At the ML-r²SCAN+rVV10 with HSE06 band edges level, Os(0001)/BeO(10−10) (wurtzite structure) shows an electron barrier of 5.64 eV.
According to ML-r²SCAN+rVV10 with HSE06 band edges, SrAl4O7(110) grown on K2SiF6(110) has a valence offset (film less substrate) of 3.61 eV.
At the ML-r²SCAN+rVV10 level, In(101) on Mo-ended SrMoO3(001) (cubic perovskite structure) (remark: this method failed a lab check) shows a work of separation of 1.15 J/m².
According to ML-DFT (r2SCAN), orthorhombic MnSiPO (Pmc21) has a predicted band gap of 0.00 eV.
At the ML-r²SCAN+rVV10 level, BaLi2HfSe4 (I222) (remark: without LO-TO splitting) shows a highest zone-center phonon frequency of 344 cm⁻¹.
At the ML-DFT (r2SCAN) level, amorphous Zn65Ag20W15 oxide (remark: a learned potential made the glass) shows a static dielectric constant of 15.4.
At the ML-r²SCAN+rVV10 level, tetragonal Hf9Sc3H6C16N29 (P41) shows a hole mass of 2.75 m_e.
At the ML-r²SCAN+rVV10 with HSE06 band edges level, MgTi2O5(001) grown on Cu2WS4(001) shows a valence offset (film less substrate) of -0.21 eV.
At the ML-r²SCAN+rVV10 level, the NbC(100)/1L-HfS2 junction shows a unrelaxed work of separation of 0.94 J/m².
According to ML-DFT (r2SCAN), a single tellurium impurity atom in cubic Mn (Pm-3n) has a heat of solution from its element of 0.36 eV.
At the ML-DFT (r2SCAN) level, hexagonal Al3Mg3Lu2Ge3 (P-62m) shows a formation energy of -0.38 eV per atom.
At the ML-r²SCAN with HSE06's shift level, glassy (B2O3)0.605(Y2O3)0.149(SiO2)0.246 (remark: a learned potential made the glass; this method failed a lab check) shows a predicted Tauc gap of 6.90 eV.